Estimated by a model fitted to DFT

ML-r²SCAN+rVV10 predicts that In (101) on top of Mg3Nb6O11 (01-12) (remark: this method failed a lab check: work of separation) has a W_sep of 1.13 J m-2. ML-r²SCAN+rVV10 predicts that InGaO3 (0001) on top of HoN (100) has a W_sep of 1.54 J m-2. ML-r²SCAN+rVV10 predicts that CoAl (111) on top of Ta2Si (112) has a W_sep of 5.04 J m-2. ML-r²SCAN+rVV10 predicts that Pbam Ru5Si3(110) on P63/mmc Ta2AlC(0001) has a W_sep of 5.47 J m-2. ML-r²SCAN+rVV10 gives MnPd (110) on top of CuGaS2 (110) (remark: this method failed a lab check: work of separation) a W_sep of 1.51 J m-2. ML-r²SCAN+rVV10 gives NiGe (101) on top of cubic ZnS (111)B (remark: this method failed a lab check: work of separation) a W_sep of 1.21 J m-2. ML-r²SCAN+rVV10 gives GaP (110) on top of Ca3WO6 (001) a W_sep of 1.24 J m-2. ML-r²SCAN+rVV10 predicts that HoTe (100) on top of Ba2ZnN2 (001) (remark: this method failed a lab check: work of separation) has a W_sep of 1.28 J m-2. ML-r²SCAN+rVV10 predicts that Ni3C (01-12) on top of c-BN (111)A (remark: this method failed a lab check: work of separation) has a W_sep of 3.16 J m-2. ML-r²SCAN+rVV10 predicts that P63/mmc Sr(10-11) on P21/m Ta2Se3(10-1) has a W_sep of 1.27 J m-2. ML-r²SCAN+rVV10 predicts that F-43m LiAlSi(100) on R-3m CuFeO2(01-12) has a W_sep of 1.64 J m-2. ML-r²SCAN+rVV10 gives Ru (10-10) on top of CaCO3 (10-14) (remark: this method failed a lab check: work of separation) a W_sep of 0.95 J m-2.